Values estimated by a neural network for materials that may not exist (not simulated directly)

| Crystal | Space group | Method | Pressure coefficient of the band gap dE_g/dP [meV/GPa] |
|---|---|---|---|
| orthorhombic AgO$_3$Si | Iba2 | ML-r²SCAN+rVV10 | 7 |
| monoclinic AsInOSr | C2 | ML-r²SCAN+rVV10 | 54 |
| triclinic Au$_4$CaO$_8$ | P-1 | ML-r²SCAN+U | 2 |
| monoclinic CN$_8$Zr$_7$ | C2/m | ML-r2SCAN meta-GGA | -13 |
| monoclinic BeMg$_3$Te$_{16}$Zn$_{12}$ | P2$_1$ | ML-r²SCAN+rVV10 | 92 |
| PbSn15S32 | R-3m | ML-r²SCAN+rVV10 | -62 |
| monoclinic Ge$_9$H$_8$O$_4$Se | Cc | ML-r²SCAN+rVV10 | -119 |
| orthorhombic GeNb$_2$O$_8$Pb | Pna2$_1$ | ML-r2SCAN meta-GGA | -8 |